| crystal | space group | system | method | migration barrier [eV] |
|---|---|---|---|---|
| bcc strontium | - | migration of the Sr vacancy, path: the easiest | ML-r2SCAN on a learned potential's paths | 0.28 |
| gadolinium scandate | #62 | migration of the Gd vacancy, ion charge: 3, path: the easiest | ML-HSE06 on a learned potential's paths | 3.62 |